Surrogate-model predictions

TiN(001)/LaInO3(010)
functional: surrogate r2SCAN+rVV10
remark: this method failed a lab check: a work of adhesion's change between two substrates
work of separation: 2.54 J/m²

orthorhombic FeB(110)/cubic ScSb(100) interface
functional: surrogate r2SCAN+rVV10
work of separation: 1.96 J/m²

cubic Co2MnSi(110)/cubic CdF2(110) interface
functional: surrogate r2SCAN+rVV10
remark: this method failed a lab check: work of separation
work of separation: 1.34 J/m²

cubic YMg(110)/NaCl-type HoS(100) interface
functional: surrogate r2SCAN+rVV10
work of separation: 1.34 J/m²

Li(110)/CaWO4(001)
functional: surrogate r2SCAN+rVV10
remark: this method failed a lab check: a work of adhesion's change between two substrates
work of separation: 1.01 J/m²

Ir(111)/MgF2(101)
functional: surrogate r2SCAN+rVV10
remark: this method failed a lab check: a work of adhesion's change between two substrates
work of separation: 0.6 J/m²

tetragonal Mo5Si3(110)/bcc Nb(100) interface
functional: surrogate r2SCAN+rVV10
work of separation: 5.05 J/m²

cubic Ba3SnO(110)/tetragonal Nb3B2(110) interface
functional: surrogate r2SCAN+rVV10
work of separation: 1.47 J/m²

I-43d Y2C3(100) on P63mc MoN(10-10)
functional: surrogate r2SCAN+rVV10
work of separation: 2.72 J/m²

P63/mmc Os(0001) on Pm-3m HoTl(111)
functional: surrogate r2SCAN+rVV10
work of separation: 3.18 J/m²

P6/mmm ThNi2(10-11) on C2/c Ta2O5(100)
functional: surrogate r2SCAN+rVV10
remark: this method failed a lab check: work of separation
work of separation: 1.71 J/m²

tetragonal ZrH2(112)/cubic TmMg(100) interface
functional: surrogate r2SCAN+rVV10
work of separation: 2.18 J/m²